YZnAu (No. 187) by ML-DFT-r2SCAN => optical absorption per unit volume of a small spherical particle in water between 700 and 1350 nm 4.54 μm²/μm³
Pd4Co5Ge4 (No. 62) by ML-DFT-r2SCAN => optical absorption per unit volume of a small spherical particle in water between 700 and 1350 nm 4.64 μm²/μm³
AgSb6O4(AsO4)4 (P-1) by ML-DFT-r2SCAN => mass density 5.19 g cm⁻³
MgNiFe2Zr2O8 (No. 12) by ML-r2SCAN+U => site magnetic moment (max.) 3.41 μB
C6H4O2NCl (No. 2) by ML-r2SCAN+rVV10 shifted to the HSE06 gap => refractive index at 589 nm 1.92
ScInO(SO4) (No. 15) by ML-r2SCAN shifted to the HSE06 gap => lowest photon energy with direct absorption coefficient α_dir ≥ 10 μm⁻¹ 4.94 eV
NiAl(110) on Zr-ended ZrB2(0001) (aluminium diboride structure) by ML-r2SCAN+rVV10 (remark: this method failed a lab check) => work of adhesion W_ad (at most 2γ_metal) 4.05 J/m2
Co3PdN(110) (No. 221) by ML-DFT-r2SCAN => half the trace of the surface stress tensor (tensile positive) 1.19 N/m
AgScSi3O8 (No. 2) by ML-DFT-HSE06 => index of refraction (n) 1.70
SrMnZnAs2 (No. 139) by ML-DFT-r2SCAN => F_vib(1000 K) -450 meV atom⁻¹
Ti5NbVWO18 (No. 13) by ML-DFT-r2SCAN => F_vib(298 K) 50 meV atom⁻¹
La3CoGa (No. 12) by ML-DFT-r2SCAN => resistivity × MFP along the best axis 22.8 ×10⁻¹⁶ Ω m²
Na2Cu2Si4O11 (No. 2) by ML-r2SCAN and HSE06 => normal-incidence reflectivity from ε_∞ 0.0544
Hf5Mn2NbZn12Cu2 (No. 123) by ML-DFT-r2SCAN => resistivity–mean free path product along the worst axis 47.9 ×10⁻¹⁶ Ω m²
CaHf2MoO8 (Cmmm) by ML-r2SCAN shifted to the HSE06 gap => lowest photon energy with direct absorption coefficient α_dir ≥ 1 μm⁻¹ 3.36 eV
LaY3Fe4O12 (R-3c) by ML-r2SCAN+U => energy separation to the next valence band of the same spin 0.027 eV
PrCd3O5 (P-6m2) by ML-DFT-r2SCAN => imaginary dielectric function ε_2 (interband only) at 1.5 eV 1.12
Ti3Sb7Te2Se3 (No. 217) by ML-r2SCAN+rVV10 => Debye temperature 243 K
ordered Ga0.25Al0.75N (No. 215), C-on-N substitution, in the growth that favours it most by ML-r2SCAN with HSE06 band edges (remark: further charges may be stable) => defect formation energy ΔH_D,q (q = +1, E_F = E_V) 2.67 eV
Zr4AgAu3 (No. 166) by ML-DFT-r2SCAN => elastic stiffness constant C33 201 GPa
Na2PuUSe4 (No. 10) by ML-DFT-r2SCAN => magnetization M 1.010 μ_B/atom
LiCrSiP2Se7 (No. 31), at 300 K by ML-DFT-r2SCAN => constant-volume volumetric heat capacity ρc_v 1.51 MJ/(m³ K)
NaMn2SiO4 (Imm2) by ML-r2SCAN+U => lateral contraction ratio ν 0.351
ordered In0.5Al0.5S (No. 12) by ML-r2SCAN+rVV10 => dE_g/dP -167 meV/GPa
HgGe2F4 (No. 166) by ML-r2SCAN+rVV10 => c-axis electron effective mass 1.35 m_e
Co3ZnGa3 (No. 51) by ML-DFT-r2SCAN => formation energy with SOC -0.12 eV atom⁻¹
SrMnIrO6 (No. 149) by ML-r2SCAN+U and HSE06 => elastic stiffness constant C11 221 GPa
MnTl2Se3 (No. 62) by ML-r2SCAN+rVV10 shifted to the HSE06 gap => estimated absorption onset relative to the band gap 0.218 eV
K3Ag2Sn4 (C2/m) by ML-DFT-r2SCAN => minimum plasma frequency 1.02 eV
PtFrF6 (No. 2) by ML-r2SCAN and HSE06 => highest polar LO phonon frequency 672 cm^-1
Ba2SrSn2O7 (I4/mmm), at 300 K by ML-r2SCAN+U => lattice heat diffusivity 1.49 mm²/s
LiVOsSi (No. 216) by ML-DFT-HSE06 => estimated minimum direct energy gap 1.44 eV